# A fitted model's guesses for possibly hypothetical materials

Ta9Tl2HPd3Se6S18 [C2] / ML-r2SCAN+rVV10 (remark: without LO-TO splitting) / ω_max(Γ): 756 cm-1
junction between GaAs0.125P0.625Sb0.25 and SiGe (12.5% Ge), coherently strained to (110)-oriented GaAs / ML-HSE06 with spin–orbit coupling (remark: this method failed a lab check) / E_c(Si0.875Ge0.125) - E_c(GaAs0.125P0.625Sb0.25): -0.62 eV
SrAg2SiSe4 [I222], H interstitial defect / an ML model of the study of a defect (r2SCAN+rVV10, against HSE06's band edges) (remark: further charges may be stable) / defect formation enthalpy at mid-gap E_F under the growth conditions most favourable to the defect: 0.98 eV
LiCo3Mn4Sb14 [Cmcm] / ML-PBEsol / ρ(300 K): 112 micro-ohm cm
PrTh3As4 [Cmmm], interchange of one As atom and one Th atom, charge: 0 / ML-r²SCAN / energy cost of swapping two nearby atoms: 6.97 eV
Sr6Y2ScPa3P12 [R-3m] / ML-HSE06 / predicted VBM–CBM gap: 0.83 eV
Al(110)/B6O(01-12) interface, coincidence cell 2 / ML-r2SCAN+rVV10 with HSE06 band edges (remark: this method failed a lab check) / n-type Schottky barrier: 0.97 eV
Rh6Ag3Te [P2/m] / ML-r²SCAN / predicted VBM–CBM gap: 0.00 eV
MnInAlTe3Se [P1] / ML-HSE06 / predicted VBM–CBM gap: 2.05 eV
Cd2SeTe(001) with a CrB overlayer / ML-r2SCAN with HSE06 band edges (remark: this method failed a lab check) / n-type Schottky barrier: -0.01 eV
amorphous Sb24Te59Se17 / ML-HSE06 (remark: a learned potential made the glass) / predicted E_g (without band tails): 1.18 eV
GeS2 [I41/acd], As on S's site / ML-r2SCAN+rVV10 with HSE06 band edges (remark: further charges may be stable) / (0/-) thermodynamic transition level above the valence band edge: 1.93 eV
amorphous Zr79Al13Hf8 oxynitride with 42% N / ML-r2SCAN with HSE06's shift (remark: a learned potential made the glass; this method failed a lab check) / predicted optical band gap (Tauc): 3.22 eV
Bi2OS2 [P4/nmm], Li interstitial defect / ML-HSE06 (remark: further charges may be stable) / (+/0) thermodynamic transition level above the valence band edge: 1.28 eV
Ba2SrGaBi3 [Cmce] / ML-r2SCAN+rVV10 / formation enthalpy: -0.96 eV per atom
GdSbO4 [P2/c], Sb self-interstitial / ML-DD-RSH-CAM (remark: further charges may be stable) / (+/0) thermodynamic transition level above the valence band edge: 5.10 eV